Machine-learning estimates, not calculations

According to estimated r2SCAN, Sb diffusing interstitially in titania in P42/mnm (rutile, 1- charge state) has a migration barrier of 1.09 eV.
According to ML-HSE06, the Mo-N pair (Mo_Zn–N_i) in zinc(II) selenide (remark: shallow levels aren't counted) has a transition level above valence band (+1/0) of 1.17 eV.
According to surrogate HSE06, the Mn-Te pair (MnGa–TeN) in gallium(III) nitride has a binding energy (positive if they attract) (Mn_Ga(+1) + Te_N(+1) → Mn_Ga–Te_N(+2)) of 0.62 eV.
At the ML-predicted HSE06 level, the vacancy-Co pair (V_C–Co_i) in 4H-silicon carbide in P63mc shows a binding energy (positive if they attract) (v_C(-1) + Co_i(0) → v_C–Co_i(-1)) of 3.33 eV.
At the ML-predicted HSE06 level, the Br-F pair (BrO–FO) in theta-aluminium oxide shows a binding energy (positive if they attract) (Br_O(+1) + F_O(+1) → Br_O–F_O(+2)) of -0.25 eV.
According to ML-predicted HSE06, the C-Co pair (C_B–Co_i) in cubic boron nitride has a binding energy (positive if they attract) (C_B(+1) + Co_i(+1) → C_B–Co_i(+2)) of -0.65 eV.
At the ML-predicted HSE06 level, vacancy-assisted diffusion of substitutional Ta on Ga sites in gallium(III) phosphide (4- charge state) shows a migration barrier of 2.22 eV.
According to ML-estimated HSE06, the Li-Na pair (Li_i–Na_i) in cuprite (dicopper oxide) has a binding energy (positive if they attract) (Li_i(0) + Na_i(+1) → Li_i–Na_i(+1)) of -0.01 eV.